Values estimated by a neural network for known or invented materials (not simulated directly):

According to ML-r2SCAN+rVV10, CaS (100) grown on Ge₂Sb₂Te₅ (0001) (remark: this method failed a lab check) has an ideal work of separation of 0.33 J m-2.

According to ML-r2SCAN+rVV10, LaMg₂ (111) grown on Ti₂AlN (0001) (remark: this method failed a lab check) has an ideal work of separation of 2.79 J m-2.

At the ML-r2SCAN+rVV10 level, RbLuS₂ (0001) grown on rhombohedral Al₂O₃ (011̄2) (remark: this method failed a lab check) shows an ideal work of separation of 0.17 J m-2.

According to ML-r2SCAN+rVV10, Cu (111) grown on InTaO₄ (111̄) (remark: this method failed a lab check) has an ideal work of separation of 1.21 J m-2.

At the ML-r2SCAN+rVV10 level, LaOF (100) grown on Ag₂SO₄ (111) (remark: this method failed a lab check) shows an ideal work of separation of 1.17 J m-2.

According to ML-r2SCAN+rVV10, P-3m1 Co2AlSi2(11-20) on P63/mmc Al5C3N(0001) (remark: this method failed a lab check) has an ideal work of separation of 1.21 J m-2.

According to ML-r2SCAN+rVV10, AlN (0001)A grown on FeRh (110) (remark: this method failed a lab check) has an ideal work of separation of 3.47 J m-2.

According to ML-r2SCAN+rVV10, Pnma MgB4(101) on C2/m BiSe2(100) (remark: this method failed a lab check) has an ideal work of separation of 1.87 J m-2.

According to ML-r2SCAN+rVV10, ThP (100) grown on Pt₂Si (112) (remark: this method failed a lab check) has an ideal work of separation of 2.43 J m-2.

At the ML-r2SCAN+rVV10 level, I4/mmm NbPd3(001) on R-3c Al2O3(0001), fit 3 (remark: this method failed a lab check) shows an ideal work of separation of 2.08 J m-2.

At the ML-r2SCAN+rVV10 level, In (101) grown on RbLaO₂ (101̄4) (remark: this method failed a lab check) shows an ideal work of separation of 0.65 J m-2.

At the ML-r2SCAN+rVV10 level, HfSiO₄ (101) grown on CuAlS₂ (110) (remark: this method failed a lab check) shows an ideal work of separation of 1.17 J m-2.

At the ML-r2SCAN+rVV10 level, bcc W (110) grown on CaCd₂As₂ (0001) (remark: this method failed a lab check) shows an ideal work of separation of 2.11 J m-2.

According to ML-r2SCAN+rVV10, P-3m1 CaMg2Bi2(0001) on P63mc GaN(10-10) (remark: this method failed a lab check) has an ideal work of separation of 1.44 J m-2.

According to ML-r2SCAN+rVV10, AuSn (0001) grown on IrO₂ (110) (remark: this method failed a lab check) has an ideal work of separation of 2.07 J m-2.

According to ML-r2SCAN+rVV10, LiBr (110) grown on SrH₂ (001) (remark: this method failed a lab check) has an ideal work of separation of 0.73 J m-2.

According to ML-r2SCAN+rVV10, Li (100) grown on Ta₃AlC₂ (0001) (remark: this method failed a lab check) has an ideal work of separation of 2.29 J m-2.

At the ML-r2SCAN+rVV10 level, Fd-3m Ti2C(100) on P63/mmc Mg(0001) (remark: this method failed a lab check) shows an ideal work of separation of 1.93 J m-2.

At the ML-r2SCAN+rVV10 level, K₂MgH₄ (001) grown on SiO₂ (001) (P4₁2₁2) (remark: this method failed a lab check) shows an ideal work of separation of 1.60 J m-2.

According to ML-r2SCAN+rVV10, Sr₂NI (0001) grown on AlSb (110) (remark: this method failed a lab check) has an ideal work of separation of 0.17 J m-2.

At the ML-r2SCAN+rVV10 level, CoSi₂ (111) grown on ZrMo₂O₈ (201̄) (remark: this method failed a lab check) shows an ideal work of separation of 1.32 J m-2.

At the ML-r2SCAN+rVV10 level, Fe₃Al₂Si₄ (010) grown on PtSn (101̄1) (remark: this method failed a lab check) shows an ideal work of separation of 3.14 J m-2.

According to ML-r2SCAN+rVV10, TiW (100) [bcc (100)] grown on Y₅Ge₃ (101̄0) (remark: this method failed a lab check) has an ideal work of separation of 2.98 J m-2.

At the ML-r2SCAN+rVV10 level, P63/mmc GaS(0001) on P-6m2 WC(10-10) (remark: this method failed a lab check) shows an ideal work of separation of 0.34 J m-2.

According to ML-r2SCAN+rVV10, Ag (111) grown on MgTe₂ (100) (remark: this method failed a lab check) has an ideal work of separation of 0.89 J m-2.

According to ML-r2SCAN+rVV10, Rb₂S (110) grown on AlGaN₂ (100) [wurtzite (11-20)] (remark: this method failed a lab check) has an ideal work of separation of 0.80 J m-2.

According to ML-r2SCAN+rVV10, Cu₂MgSiS₄ (010) grown on SrTiO₃ (110) (remark: this method failed a lab check) has an ideal work of separation of 0.71 J m-2.

At the ML-r2SCAN+rVV10 level, SrCl₂ (111) grown on Sb (0001) (remark: this method failed a lab check) shows an ideal work of separation of 0.24 J m-2.

At the ML-r2SCAN+rVV10 level, NiSi₂ (110) grown on CdZnTe₂ (100) [zincblende (110)], coincidence cell 3 (remark: this method failed a lab check) shows an ideal work of separation of 0.70 J m-2.

At the ML-r2SCAN+rVV10 level, Y₂C (0001) grown on InGaO₃ (112̄0) (remark: this method failed a lab check) shows an ideal work of separation of 3.57 J m-2.

At the ML-r2SCAN+rVV10 level, SrTl (110) grown on Ca₄As₂O (101), coincidence cell 3 (remark: this method failed a lab check) shows an ideal work of separation of 0.95 J m-2.

According to ML-r2SCAN+rVV10, Bi₂O₂S (011) grown on MgSiN₂ (010) (remark: this method failed a lab check) has an ideal work of separation of 1.14 J m-2.